# Values estimated by a neural network for real and hypothetical materials

| Formula | Space group | Functional | Energy of formation [eV/atom] |
|---|---|---|---|
| Au₂AgSnP₇ | No. 4 | ML-HSE | -0.1 |
| ScNi2B2 | I4/mmm | ML-r²SCAN | -0.6 |